Surrogate-model predictions

{"compound": "film of AuZn(110) [Pm3̄m] on SrMg₂N₂(0001) [P3̄m1]", "method": "ML-estimated r2SCAN+rVV10", "remark": "this method failed a lab check: work of separation", "work of separation [J/m^2]": 1.5}
{"compound": "film of FePt(100) [P4/mmm] on LaAlO₃(011̄2) [R3̄c]", "method": "ML-estimated r2SCAN+rVV10", "remark": "this method failed a lab check: work of separation", "work of separation [J/m^2]": 1.6}
{"compound": "film of AlB₂(101̄1) [P6/mmm] on GeSe(100) [Pnma]", "method": "ML-estimated r2SCAN+rVV10", "remark": "this method failed a lab check: work of separation", "work of separation [J/m^2]": 0.6}
{"compound": "film of Cr₃C₂(001) [Pnma] on KCl(100) [Fm3̄m]", "method": "ML-estimated r2SCAN+rVV10", "remark": "this method failed a lab check: work of separation", "work of separation [J/m^2]": 0.5}